1. Y2W3O12 in P213: ML-r2SCAN meta-GGA valence-band density-of-states effective mass 23.3 m_0